ML estimates for possibly hypothetical materials.

IrAsTe [P2$_1$3, cubic]
functional: ML-r2SCAN + SOC
spin-splitting coefficient α$_{CB}$: 0.1594 eV Å